Rough figures, taken from calculations and perturbed at random

| Crystal | Case | Functional | Remark | Neutral-state association energy [eV] |
|---|---|---|---|---|
| monoclinic HfO2 | complex of a La atom occupying a Hf site and Mg replacing a Hf atom | approximate HSE06 | the host may rearrange around La_Hf–Mg_Hf(0) | 1.51 |